Machine-learning estimates, not calculations

compound	system	theory	remark	position of the +3/+1 level above the VBM [eV]
baddeleyite-type HfO2	Hf at an O site paired with interstitial H	ML-estimated HSE06	shallow levels aren't counted	3.43